Estimates, from a fitted model

Columns: ML-estimated direct gap [electronvolts]; ML-estimated highest phonon frequency [cm-1]
CaCe₂Se₄: 1.68 221
Sn₀.₈₉Al₀.₁₁S: 1.51 373
Cd₀.₄₁Zn₀.₅₉O: 2.45 563
LiSe₃Ta: 0.65 313
La₁.₃₇Bi₀.₆₃S₃: 1.80 318
MoSe₄Sr₂: 0.96 291
Ru0.67Co0.33O2: 0.29 736
Fe4K2N3Ni: 0.95 699